Estimates for ideal, clean interfaces

ML-r²SCAN+rVV10 gives Pm$\bar{3}$m NbIr$_3$ (110) on I4/mcm AgAuF$_4$ (110) (remark: this method failed a lab check: work of separation) a work of separation (WoS) of 3.18 J m⁻².
ML-r²SCAN+rVV10 predicts that P6$_3$/mmc Tc (10$\bar{1}$1) on Fm$\bar{3}$m YH$_2$ (110) has a work of separation (WoS) of 2.6 J m⁻².